Predictions of a model fitted to DFT for real and hypothetical materials.

Q: What does ML-r2SCAN+U shifted to the HSE06 gap give for SrGeNiF₆ (C2, monoclinic)?
A: The Abbe coefficient is 46.7.